compound  space group  method  remark  result
Sr2CaPtO6  No. 14  ML-DFT-r2SCAN  -  bulk modulus 122 GPa
Sr2OS  No. 129  ML-DFT-r2SCAN  without LO-TO splitting  top optical phonon 431 cm⁻¹
YMn4P2  No. 136  ML-DFT-r2SCAN  -  bulk modulus 88 GPa
ZrNi2Au  No. 119  ML-DFT-r2SCAN  -  estimated band gap 0.0 eV